Estimates only: a machine-learned model predicted what each named method would give, and no value below is a calculation or measurement. Some random noise has been added.

For substitutional S on the Ge site paired with the Hf_i defect at nearest-neighbour distance in SiGe, ML-predicted HSE06 gives the defect binding energy (pair and separate parts all uncharged, positive means bound) as 1.6 eV.
Method: ML-predicted HSE06; property: association energy (energy released on pairing, with all species neutral); structure: the nearest-neighbour configuration of a single Ru atom replacing Ge and the N_i defect in SiGe, ordered as zinc blende (the real alloy is random); value: about 1.4 eV.
Going by ML-predicted HSE06, the neutral complex binding energy for a complex of a vacancy left by a missing Si atom and Zr substituting for Ge at nearest-neighbour separation in SiGe (F-43m) should be 3.0 eV.
This section concerns Mn at an interstitial site and Hf on the Ge sublattice side by side in SiGe (F-43m), whose binding energy (drop in energy from two distant neutral defects to one neutral pair) in ML-predicted HSE06 is 1.6 eV.
Result for Cu at an interstitial site immediately neighbouring a monovacancy in silicon, ML-predicted HSE06 level, pair dissociation energy (energy needed to split the neutral pair into isolated neutral defects): 3.0 eV.
Turning to one Zn atom in an interstitial position adjacent to B on a host lattice site in silicon, the ML-predicted HSE06 pair binding strength (energy by which the neutral pair lies below its separate neutral constituents) amounts to about 1.86 eV.
The pair binding energy for a complex of substitutional Bi on the Ge site and Te on the Ge sublattice at nearest-neighbour separation in Ge (Fd-3m) (remark: all defects neutral), according to ML-predicted HSE06, is 0.4 eV.
Question: For an extra N atom between lattice sites bound to a single SV defect in germanium, what is the incremental binding energy (separate cluster and interstitial minus the combined complex, all neutral) in ML-predicted HSE06? Answer: 3.2 eV.
The ML-predicted HSE06 prediction for the neutral complex binding energy of silicon containing substitutional Ba and Cu on the Si sublattice as nearest neighbours is 2.1 eV.
At the ML-predicted HSE06 level, the interstitial trapping energy for a single F interstitial trapped by a vacancy decorated with three Sn on adjacent substitutional sites in Ge (Fd-3m) (remark: all defects neutral) is 1.5 eV.
